Machine-learning estimates, not calculations

Task: estimate the surrogate HSE06 result for the +1 state of Na substituting Si and migrating via a Si vacancy in 4H-SiC.
Answer: migration barrier 4.87 eV